Learned estimates of DFT results for real and hypothetical materials:

According to ML-r2SCAN meta-GGA, Sr4Mg6Ag2GeS13 (C2) has an electron effective mass of 0.45 electron masses.
At the ML-r²SCAN+rVV10 level, K2NaAmBr6 (Fm-3m) shows an electron effective mass of 7.0 electron masses.
According to ML-r2SCAN meta-GGA, ScSbS3 (P21/m) has an electron effective mass of 0.86 electron masses.
At the ML-r2SCAN meta-GGA level, Sr10N5BrF4 (P21) shows an electron effective mass of 0.42 electron masses.
At the ML-r2SCAN meta-GGA level, Li4BeF6 (lithium beryllium fluoride) (Cc) shows an electron effective mass of 0.73 electron masses.
According to ML-r2SCAN meta-GGA, Ac3AsS3 (R3c) has an electron effective mass of 0.57 electron masses.
At the ML-r2SCAN meta-GGA level, BaCa6O(VO4)4 (R-3m) shows an electron effective mass of 12.2 electron masses.
At the ML-r²SCAN+rVV10 level, K2SnI4 (potassium tin iodide) (P21212) shows an electron effective mass of 0.62 electron masses.